Estimated by a model fitted to DFT

We ran estimated r2SCAN+rVV10 on cubic VTc (110) grown on hexagonal Ti2AlN (0001) and found that its ideal work of separation (W_sep) is 5.33 J/m².
We ran estimated r2SCAN+rVV10 on cubic PrMg (100) grown on hexagonal Ru (10-10) and found that its ideal work of separation (W_sep) is 3.82 J/m².